At the ML-r2SCAN+rVV10 level, amorphous Mg0.5Hf0.38Ge0.12O1.5 (remark: a learned potential made the glass) shows a ΔEf of -3.1 eV/atom.